Pt2Si3 (10-10) deposited on GaAs (110) by ML-r²SCAN+rVV10 (remark: this method failed a lab check) -> work of separation 1.29 J/m²
Gd3AgTeS7 (P63), Ag migration by the interstitial mechanism, charge: 1, path: the easiest by ML-r²SCAN on a learned potential's paths -> migration barrier 0.24 eV